# Neural-network predictions for possibly hypothetical materials (not calculations)

When the SrHfO3/LaScO3 interface grown on BaTiO3(001) is calculated with an ML model of a dielectric-dependent hybrid+SOC (remark: this method failed a lab check), the electron barrier from the first layer into the second is 0.37 eV. When AsSi [C2/m] is calculated with ML-r²SCAN+rVV10, the hole mass is 0.50 m_e. When As8Ba3CaCe4 [R-3m] is calculated with ML-r²SCAN+rVV10, the mean electron mass is 30 electron masses. We ran ML-r²SCAN on Cr2NRu [R3m] and found that its plasma frequency is 2.98 eV. We ran ML-r²SCAN+rVV10 on the (001) Se2Tl3 surface [C2/m] and found that its surface energy is 0.27 J/m². When the (0001) BaGaIrNi surface [R3m] is calculated with ML-r²SCAN, the work function is 1.90 eV. When the (01-12) Ba3In2ORa3 surface [R-3m] is calculated with ML-r²SCAN, the work function is 2.20 eV. When CoHf3Rh2 [P4/mmm] is calculated with ML-r²SCAN, the energy of formation is -0.73 eV per atom. We ran ML-HSE06+SOC on the SiGe (Ge content 40.625%)/SiGe (Ge content 31.25%) interface grown on Si0.5Ge0.5(001) (remark: this method failed a lab check) and found that its hole barrier from the first layer into the second is 0.05 eV. When glassy Ga-Al-O-N (cation ratio Ga:Al = 53:47, N/(N+O) = 0.21) is calculated with ML-r²SCAN (remark: a learned potential made the glass), the estimated gap with tail states is 2.76 eV. We ran ML-r²SCAN on the neutral nitrogen vacancy (V_N) in C5H4CuNS [C2/c] (under nitrogen-rich conditions) and found that its defect formation energy is 2.20 eV. When the (112) Au2Sc2Tb surface [I4/mmm] is calculated with ML-r²SCAN, the work function is 3.37 eV.